trigonal Mn-Cu-Al compound MnCuAl<sub>3</sub> [P3m1, #156] by ML-DFT (r2SCAN) -> shear modulus μ 67 GPa